Task: estimate the ML-r2SCAN shifted to the HSE06 gap result for orthorhombic YAlGeO5 (Pbam, No. 55).
Answer: direct absorption onset at α = 10 μm⁻¹ 6.9 eV